Estimates from a network trained on simulations for known or invented materials.

Q: What does ML-PBEsol give for Cu2PtNi6 (C2/m, no. 12)?
A: The resistivity at 300 K is 4.7 μΩ cm.

Q: What does ML-r2SCAN give for Bi2Sb15As3C10 (P-1, no. 2)?
A: The resistivity at 300 K is 48 μΩ cm.

Q: What does ML-r2SCAN give for Au3Cu2Pd2 (C2/m, no. 12)?
A: The resistivity at 300 K is 4.09 μΩ cm.

Task: estimate the ML-r2SCAN result for La4Au3Ga (Pmm2).
Answer: resistivity at 300 K 93 μΩ cm

Q: What does ML-PBEsol give for AgEu (Pm-3m, no. 221)?
A: The resistivity at 300 K is 13.8 μΩ cm.

Q: What does ML-PBEsol give for Fe3MnMo2 (P63/mmc, no. 194)?
A: The resistivity at 300 K is 90 μΩ cm.

Q: What does ML-PBEsol give for NaPd2H4 (I4/mmm)?
A: The resistivity at 300 K is 7.2 μΩ cm.

Q: What does ML-r2SCAN give for Y10Al3Cu4Si3 (P3m1)?
A: The resistivity at 300 K is 163 μΩ cm.